Estimates, from a fitted model

# ML-estimated bulk modulus K [GPa]; ML-estimated Debye temperature Θ_D [K]; ML-estimated rigidity modulus [GPa]; ML-estimated volume per atom [Å³]
Ti0.98Zr0.02N0.96 302, 840, 192, 9.7
AsSeI0.94F0.06 17.8, 150, 10.4, 30
NbO5 24.7, 290, 18.9, 14.8
Al2As3C 81, 360, 43.4, 19.0
Ti2La2S7 70, 320, 33.7, 21
CaP3Zr5 [Cmcm] 120, 390, 74, 19.4
CoCr 202, 530, 107, 11.4
TaSi3 174, 550, 140, 14.5
NdFeAsO0.83F0.17 97, 310, 48.3, 17.0
V2CoIn [F-43m] 155, 370, 67, 14.5
MnK 12.5, 160, 5.5, 37
ZrSnS [P4/nmm] 110, 360, 62, 20
RbCo13 127, 370, 57, 13.0
Ho4.03Mg0.97Rh 60, 200, 25.2, 26
HoO12TaTi2Zn4 174, 480, 74, 11.0
Mn0.4Eu0.6RuP 80, 290, 64, 16.9
GdPd2.7Ni0.3Hf0.44 134, 250, 48.7, 17.5
Na2Cr6Ge3O13 135, 510, 66, 11.2
HfCa2 29.9, 200, 15.6, 34
Zr3SiC2 174, 600, 123, 14.8
Ir0.72Cr0.28O2 287, 480, 103, 10.3
Ti4Te2S 67, 290, 39.5, 19.5
BrY 33.2, 210, 17.6, 29
Ga1.67Fe0.33O3 199, 570, 78, 10.5
I5N7 9.5, 130, 6.0, 26
Mo3Sb4.93Te2.07 106, 280, 62, 23
Ba2EuTaO6 132, 360, 68, 15.4
Zr6C5 199, 620, 138, 14.0
Ni4Ce5 [Pnma, No. 62] 45.9, 160, 15.7, 23
InCo3 144, 290, 46.5, 13.2
NiCu4La 103, 290, 35.7, 15.3
WFeZr 185, 320, 70, 16.3